{"compound": "TiOs/Ge (001) contact", "method": "ML-r2SCAN with HSE06 band edges", "remark": "this method failed a lab check", "Schottky barrier height for electrons [eV]": 0.45}
{"compound": "tetragonal BaWO4 (101)/rhombohedral BaTiF6 (01-12) heterointerface", "method": "ML-r2SCAN+rVV10 with HSE06 band edges", "band offset VBM(film) − VBM(substrate) [eV]": 2.56}
{"compound": "MgZn2In4Au2", "space_group": "R3, #146", "method": "ML-r²SCAN", "predicted band-gap energy [eV]": 0.00}
{"compound": "Ce2TaS6", "space_group": "P21/c", "system": "(001) surface", "method": "ML-r²SCAN", "surface energy [J m-2]": 0.43}
{"compound": "SrCaSb2O7", "space_group": "Imma, #74", "system": "neutral Sr vacancy defect (VSr), at the Sr-rich extreme", "method": "ML-r²SCAN", "formation enthalpy [eV]": 10.80}
{"compound": "amorphous Y0.8Si0.2O1.6 on monolayer MoTe2", "method": "ML-r2SCAN with hybrid band edges", "remark": "a learned potential made the glass; this method failed a lab check", "conduction-band offset ΔEc (insulator relative to the semiconductor) [eV]": 2.83}
{"compound": "Cd (0001)/PbF2 (110) stack", "method": "ML-r2SCAN+rVV10 with HSE06 band edges", "Schottky barrier height for electrons [eV]": 2.05}
{"compound": "melt-quenched amorphous Zn-In-Ge-B-O (cation ratio Zn:In:Ge:B = 65:12:13:10)", "method": "ML-r²SCAN", "remark": "a learned potential made the glass", "ε(0)": 11.8}
{"compound": "Ta2CuTe8Au5", "space_group": "P-43m", "method": "ML-r2SCAN+rVV10", "predicted band-gap energy [eV]": 1.08}
{"compound": "Co3Ir", "space_group": "P-6m2, #187", "system": "Co/Ir site exchange, charge: 0", "method": "ML-r²SCAN", "close anti-site pair energy [eV]": -0.11}
{"compound": "hexagonal Pt2B (0001) on cubic Mg2Si (110), coincidence cell 2", "method": "ML-r2SCAN+rVV10", "remark": "this method failed a lab check", "work of separation per unit area [J m-2]": 2.94}
{"compound": "HfSi deposited on amorphous ZrO2, with 7 interfacial O atoms per nm²", "method": "ML-r²SCAN", "remark": "a learned potential made the glass", "unrelaxed work of separation [J m-2]": 3.39}
{"compound": "SrCaRu2Bi2", "space_group": "P-3m1, #164", "method": "ML-r2SCAN+rVV10", "ωp [eV]": 3.23}
{"compound": "Sn3Pt5Rh8", "space_group": "Pmma, #51", "method": "ML-r²SCAN", "modulus of rigidity [GPa]": 88}
{"compound": "Gd4Si3S12", "space_group": "Pnc2", "system": "S and Gd on each other's sites, charge: 0", "method": "ML-r2SCAN+rVV10", "close anti-site pair energy [eV]": 4.24}
{"compound": "melt-quenched amorphous germanium-antimony-selenium (29 at.% Ge, 42 at.% Sb and 29 at.% Se)", "method": "ML-r2SCAN with HSE06's shift", "remark": "a learned potential made the glass; this method failed a lab check", "predicted Tauc gap [eV]": 0.34}
{"compound": "K2HgGeSe4(001) surface", "space_group": "I-42m, #121", "method": "ML-r2SCAN+rVV10", "surface energy [J m-2]": 0.39}
{"compound": "Hf3FeNi12", "space_group": "P4/mmm, #123", "method": "ML-r²SCAN", "modulus of rigidity [GPa]": 98}
{"compound": "melt-quenched amorphous Si21.8Al16.2Y2O38.4N21.6", "method": "ML-r²SCAN", "remark": "a learned potential made the glass", "predicted Eg including tail states [eV]": 3.48}
{"compound": "melt-quenched amorphous germanium-silicon-sulfur (23 at.% Ge, 5 at.% Si and 72 at.% S)", "method": "ML-r2SCAN+D3", "remark": "a learned potential made the glass", "ΔE_form [eV per atom]": -0.27}
{"compound": "melt-quenched amorphous germanium-tellurium-selenium (65 at.% Ge, 22 at.% Te and 13 at.% Se)", "method": "ML-r2SCAN with HSE06's shift", "remark": "a learned potential made the glass; this method failed a lab check", "predicted Tauc gap [eV]": 0.39}
{"compound": "AuAlGeSe4", "space_group": "I-4, #82", "method": "ML-r²SCAN", "predicted band-gap energy [eV]": 1.30}
{"compound": "Rb2LiTbI6", "space_group": "Aem2, #39", "method": "ML-r2SCAN+rVV10", "remark": "4f levels left out", "predicted band-gap energy [eV]": 3.32}
{"compound": "InCr(AgF4)F2", "space_group": "P1, #1", "method": "ML-r2SCAN+U", "hole effective mass mh* [mₑ]": 9.9}